Machine-learning estimates, not calculations

Crystal, Symmetry, System, Theory, Remark, Result
bixbyite Sc2O3, -, Li–O complex (Li(Sc)–O(Sc)), surrogate HSE06, shallow levels aren't counted, (7-/5-) charge transition level above the VBM 5.63 eV
HfZrO4, Pc, "Cd on Hf's site next to Mg on Hf's site, an ordered alloy", ML-HSE06, shallow levels aren't counted, (2-/-) charge transition level above the VBM 1.31 eV
C, "Fd-3m, #227", Mg–F complex (Mg(C)–F(i)), ML-estimated HSE06, shallow levels aren't counted, (3-/2-) charge transition level above the VBM 4.91 eV
BN, F-43m, Be on B's site next to Sc on B's site, ML-predicted HSE06, -, binding energy E_b for neutral defects (positive = bound) 0.49 eV
YF3, "Pnma, #62", "diffusion of interstitial Sb, orthorhombic, charge state -1", surrogate HSE06, -, migration barrier 0.7 eV
theta-Al2O3, -, S–vacancy complex (S(O)–Vac(Al)), ML-predicted HSE06, -, binding energy E_b for (S(O)–Vac(Al))[3-] from S(O)[0] + Vac(Al)[3-] (positive = bound) 1 eV
wurtzite AlN, "P6_3mc, #186", Sn–H complex (Sn(Al)–H(i)), ML-predicted HSE06, -, binding energy E_b for (Sn(Al)–H(i))[2-] from Sn(Al)[-] + H(i)[-] (positive = bound) -0.09 eV
monoclinic ZrO2, -, Cd–Sc complex (Cd(Zr)–Sc(Zr)), estimated HSE06, -, binding energy E_b for (Cd(Zr)–Sc(Zr))[-] from Cd(Zr)[0] + Sc(Zr)[-] (positive = bound) 0.46 eV